Properties predicted by machine learning (not first-principles results):

Compound & Space group & System & Method & Remark & Result \\
\hline
Mg5Rh4Si6 & Immm & (012) surface & ML-r2SCAN+rVV10 & - & work function Φ 4.05 eV \\
Ga7FeNi7I7O43 & P4/mnc, #128 & - & ML-DFT-r2SCAN & - & hole effective mass 13.8 mₑ \\
glassy La0.54Si0.27Ta0.19O1.28N0.36 & - & - & an ML model of a learned potential & - & mass density ρm 5.92 g/cm3 \\
Cu16As6Au8C3O6(1 0 0) & C2/m, #12 & - & ML-RPBE & - & Ead of Cl using RPBE -0.30 eV \\
IIn3Te2 & I4/mmm, #139 & - & ML-DFT-HSE06 & - & predicted bandgap 0.00 eV \\
Pd3Au on amorphous SiO2 & - & - & ML-DFT-r2SCAN & a learned potential made the glass; this method failed a lab check & metal gate effective work function 4.88 eV \\
La3In/CdSe(0001) contact & - & - & ML-DFT-r2SCAN & - & specific interfacial energy -2.90 J m-2 \\
C3H5CdNO2S(0 1 1) & P2_12_12_1, #19 & - & ML-r2SCAN+rVV10 & - & VBM depth below vacuum 5.79 eV \\
monolayer SnSe2 on Bi(01-12) & - & - & ML-r2SCAN+rVV10 with HSE06 band edges & this method failed a lab check & n-type Schottky barrier height 0.12 eV \\
AgCu2F5 & Cmcm & - & ML-DFT-r2SCAN & - & predicted bandgap 0.77 eV \\
Ta2Al8NiSb & F-43m & - & ML-DFT-r2SCAN & - & shear modulus 65 GPa \\
Ba5Mn3V2Sn2O20 & P-1, #2 & T = 300 K & ML-r2SCAN+U & - & lattice thermal conductivity κ_pure of isotopically pure material 3.4 W m⁻¹ K⁻¹ \\